Estimated by a model fitted to DFT

Compound  Theory  Remark  W_sep [J/m^2]
orthorhombic Ir₃Si₄(100) deposited on cubic YPd₃(100)  ML-predicted r2SCAN+rVV10  -  4
polar orthorhombic hafnia-structured ZrO₂(100) with an Ir(111) overlayer  ML-predicted r2SCAN+rVV10  this method failed a lab check: a work of adhesion's change between two substrates  1.4